ML-r2SCAN predicts that a-Te0.55Si0.23Ge0.15In0.07 (remark: a learned potential made the glass) has a zero-frequency dielectric constant of 16.3.